# A fitted model's guesses

Within ML-HSE06+SOC, the CdSe<sub>1−x</sub>Te<sub>x</sub> (x = 0.9375)–Zn<sub>0.1875</sub>Mg<sub>0.8125</sub>S<sub>0.0625</sub>Te<sub>0.9375</sub> heterointerface on a (110) CdSe<sub>0.75</sub>Te<sub>0.25</sub> substrate (remark: this method failed a lab check) is found to have a CBM of Zn<sub>0.1875</sub>Mg<sub>0.8125</sub>S<sub>0.0625</sub>Te<sub>0.9375</sub> relative to CdSe<sub>0.0625</sub>Te<sub>0.9375</sub> of 0.81 eV. Within ML-r2SCAN, monoclinic Rb<sub>3</sub>Cu<sub>2</sub>InF<sub>9</sub> (rubidium copper indium fluoride) in C2/m is found to have an estimated electronic band gap of 0.00 eV. Hg incorporated on the Sn sublattice (HgSn) in orthorhombic Ti<sub>7</sub>Sn<sub>3</sub>O<sub>20</sub> (titanium tin oxide) in Cmmm was studied in an ML model of the study of a defect (r2SCAN, against HSE06's band edges) (remark: further charges may be stable), where its ΔH<sub>f</sub> of the defect at E<sub>F</sub> = E<sub>VBM</sub> + E<sub>g</sub>/2 in its most favorable growth limit equals 2.43 eV. The (13-3) face of monoclinic CsNdTa<sub>2</sub>W<sub>2</sub>O<sub>13</sub> in Cc was studied in ML-r2SCAN+U (remark: 4f levels left out), where its ionization potential (IP) equals 6.85 eV. Within ML-r2SCAN+rVV10 with HSE06 band edges, rhombohedral BaNiF<sub>6</sub> (10-10) grown on bixbyite Ho<sub>2</sub>O<sub>3</sub> (100) (remark: 4f levels left out) is found to have a VBM of BaNiF<sub>6</sub> relative to Ho<sub>2</sub>O<sub>3</sub> of -2.41 eV. orthorhombic Ca-Mg-Ga compound CaMgGa<sub>6</sub> in Pmm2 was studied in ML-HSE06, where its estimated electronic band gap equals 0.00 eV. Within ML-r2SCAN, the HfO<sub>2</sub>–Nb<sub>3</sub>Au interface, with 7 O/nm² at the interface (remark: a learned potential made the glass; this method failed a lab check) is found to have an EWF of 4.25 eV. The (112) face of tetragonal Cs<sub>4</sub>TlAsCl<sub>12</sub> in I4<sub>1</sub>/amd (from the bulk band edges) was studied in ML-HSE06, where its ionization potential (IP) equals 6.90 eV. tetragonal Ti-Rh-Au compound Ti<sub>2</sub>Rh<sub>2</sub>Au in P4/mbm was studied in ML-r2SCAN, where its shear modulus of elasticity equals 61 GPa. amorphous Hf51Zr27Mg15La7 oxide was studied in ML-r2SCAN+rVV10 (remark: a learned potential made the glass), where its energy of formation ΔE<sub>f</sub> equals -3.64 eV/atom. double-layer ThNI was studied in ML-r2SCAN+rVV10 (remark: this method failed a lab check), where its work of separation W<sub>sep</sub> equals 0.277 J m⁻². Within ML-HSE06, Ho2Si2Se7 in Fd-3m (remark: 4f levels left out) is found to have an estimated electronic band gap of 0.98 eV.